Output of a DFT surrogate for real and hypothetical materials.

## Pt₂V₄Mn₃Ti₂ (Cccm, No. 66)
ML-r2SCAN meta-GGA results
energy advantage of parallel spin alignment over the best alternative arrangement: -185 meV per magnetic atom

## RuPd₃Zn₂₃Al₄ (P3̄m1, No. 164)
ML-r2SCAN meta-GGA results
energy advantage of parallel spin alignment over the best alternative arrangement: 0 meV per magnetic atom

## Co₃Fe₂Pd (Cmce, No. 64)
ML-revTPSS results
energy advantage of parallel spin alignment over the best alternative arrangement: 66 meV per magnetic atom

## Pb4Fe3AlO4(BO3)4 (P-1)
ML-r²SCAN+U+rVV10 results
energy advantage of parallel spin alignment over the best alternative arrangement: -35 meV per magnetic atom

## Ni₄HfSi₂ (Pnnm, No. 58)
ML-r2SCAN meta-GGA results
energy advantage of parallel spin alignment over the best alternative arrangement: 1 meV per magnetic atom

## Zn₃Co₈Hf (P3m1, No. 156)
ML-r2SCAN meta-GGA results
energy advantage of parallel spin alignment over the best alternative arrangement: 23 meV per magnetic atom

## PdIr₂Rh₄ (I4mm, No. 107)
ML-r2SCAN meta-GGA results
energy advantage of parallel spin alignment over the best alternative arrangement: 2 meV per magnetic atom

## Ga₈Fe₄Sn (P3̄, No. 147)
ML-r2SCAN meta-GGA results
energy advantage of parallel spin alignment over the best alternative arrangement: -11 meV per magnetic atom